Estimated by a model fitted to DFT

compound, space group, system, method, migration barrier [eV]
hexagonal SiC, "P63mc, No. 186", "interstitial W (W_{i}) diffusion, 4H, q = +2", ML-estimated r2SCAN meta-GGA, 2.54